Machine-learning estimates, not calculations

We ran ML-estimated r2SCAN on vacancy-assisted P on Ta sites (with V_Ta) in TaN (WC-type) and found that its energy barrier for diffusion (excluding formation) is 3.33 eV.
When As migration by the interstitial mechanism in C in Fd-3m (diamond-cubic, charge -1) is calculated with ML-r2SCAN, the hopping barrier for long-range diffusion is 4.83 eV.
We ran ML-predicted r2SCAN on the -1 state of As_i in 4H-SiC and found that its migration barrier is 1.69 eV.
We ran ML-HSE06 on Ge_Zn–V_Zn pair, q = -2 in ZnO (wurtzite) and found that its energy barrier for diffusion (excluding formation) is 1.45 eV.
We ran ML-estimated HSE06 on Si-site As with an adjacent Si vacancy [+2] in silicon and found that its activation energy for migration is 1.66 eV.
When the +3 state of interstitial Cl in monoclinic ZrO2 is calculated with estimated HSE06, the migration barrier is 2.1 eV.
When Ni_Ge + V_Ge complex with charge -2 in Ge (diamond-cubic) is calculated with surrogate r2SCAN, the migration barrier is 1.04 eV.
We ran ML-predicted HSE06 on Cr atom at an interstitial site in charge state +1 in GeO2 (α-quartz) and found that its energy barrier for diffusion (excluding formation) is 0.34 eV.
We ran ML-HSE06 on the La_Sc-V_Sc pair in charge state -3 in Sc2O3 in Ia-3 (bixbyite) and found that its migration enthalpy is 2.8 eV.
We ran ML-r2SCAN on the Re_Au–V_Au complex in fcc Au and found that its hopping barrier for long-range diffusion is 0.72 eV.
When vacancy-mediated N diffusion in TiSi2 in Fddd (C54, on Ti's site, paired with a vacancy of Ti) is calculated with ML-predicted r2SCAN, the rate-limiting migration barrier is 3.86 eV.
We ran estimated HSE06 on the +3 state of the I_P–V_P complex in GaP in F-43m (zinc-blende) and found that its activation energy for migration is 2.89 eV.
When diffusion of interstitial vanadium in InGaZnO4 in P2/m (ordered crystalline, q = +2) is calculated with ML-HSE06 hybrid DFT, the migration barrier is 1.16 eV.
We ran ML-estimated r2SCAN on Ta_Ti + V_Ti complex with charge -3 in TiO2 in I41/amd (anatase) and found that its long-range migration barrier is 2.77 eV.
We ran ML-HSE06 on mobile interstitial C in the 0 charge state in ZnSe (zinc-blende) and found that its kinetic barrier to long-range diffusion is 1.1 eV.
We ran ML-r2SCAN on Se migration by the vacancy mechanism in GaN in P63mc (wurtzite, on N's site, paired with a vacancy of N, charge 0) and found that its kinetic barrier to long-range diffusion is 4.43 eV.
When mobile interstitial N, q = +1 in Y3Al5O12 (garnet) is calculated with ML-estimated r2SCAN, the hopping barrier for long-range diffusion is 1.22 eV.
We ran ML-predicted r2SCAN on the +4 state of the Zr interstitial in CdTe (zinc-blende) and found that its migration enthalpy is 1.57 eV.
When the Hf interstitial, q = +1 in Si3N4 in P63/m (β-phase) is calculated with ML-r2SCAN, the migration barrier is 0.98 eV.
We ran ML-predicted r2SCAN on Hf substituting W and migrating via a W vacancy in W (bcc) and found that its hopping barrier for long-range diffusion is 1.97 eV.
We ran surrogate r2SCAN on the Zr interstitial, q = 0 in ZnS in F-43m (zinc-blende) and found that its diffusion barrier is 1.16 eV.
When Al_In bound to a nearest-neighbour In vacancy, q = -3 in InP (zinc-blende) is calculated with ML-predicted r2SCAN, the diffusion barrier is 2.26 eV.
We ran ML-r2SCAN on migration of interstitial Ba in CaF2 in Fm-3m (fluorite-type, charge +2) and found that its energy barrier for diffusion (excluding formation) is 2.28 eV.
When the Fe_Al-V_Al pair in the -2 charge state in θ-Al2O3 is calculated with surrogate HSE06, the rate-limiting migration barrier is 2.75 eV.